Estimates, from a fitted model

# ML-estimated room-temperature thermal conductivity [W/(m K)]; ML-estimated formation enthalpy [eV/atom]; ML-estimated hardness [GPa]; ML-estimated volume per atom V₀ [Å³]
Sr$_3$CaPtO$_6$ 1.92 -2.6 7.2 14.21
cubic Ni$_{0.9}$Fe$_{0.1}$O (Fm-3m) 13.2 -1.3 5.9 9.25
AgGeS$_2$ 0.77 -0.34 2.00 21.5
SiTePb$_2$S$_3$ 0.51 -0.57 1.26 26.8
RbTb(WO$_4$)$_2$ 2.58 -2.7 4.49 13.68
Na$_{0.1}$Li$_{0.9}$OsF$_6$ 1.59 -2.3 2.35 13.02
YSbS$_4$ 1.70 -1.1 2.32 23.6
cubic Hf$_{0.72}$Ti$_{0.28}$CoGe (F-43m) 2.85 -0.68 10.0 14.89